Machine-learning estimates for possibly hypothetical materials

| compound | functional | remark | shift in threshold voltage [V] |
|---|---|---|---|
| amorphous SiO2–HfO2 dielectric stack incorporating a layer of Dy–Yb–O with cation fractions of 75% Dy and 25% Yb | ML-r²SCAN | a learned potential made the glass; this method failed a lab check; the HfO2 is largely crystalline | -0.368 |
| amorphous SiO2–HfO2 dielectric stack incorporating a layer of Dy–Gd–O with cation fractions of 50% Dy and 50% Gd | ML-r²SCAN | a learned potential made the glass; this method failed a lab check; the HfO2 is largely crystalline | -0.416 |
| amorphous SiO2–HfO2 dielectric stack incorporating a layer of B–Bi–O with cation fractions of 50% B and 50% Bi | ML-r²SCAN | a learned potential made the glass; this method failed a lab check; the HfO2 is largely crystalline | -0.603 |
| amorphous SiO2–HfO2 dielectric stack incorporating a layer of Ce–Ho–O with cation fractions of 50% Ce and 50% Ho | ML-r²SCAN | a learned potential made the glass; this method failed a lab check; the HfO2 is largely crystalline | -0.425 |